compound	space group	case	functional	remark	formation energy with the Fermi level at midgap [eV]
Cd2SnSiAs4	I-4	Cd on Si's site, in the growth that favours it most	ML-r²SCAN with HSE06 band edges	further charges may be stable	1.26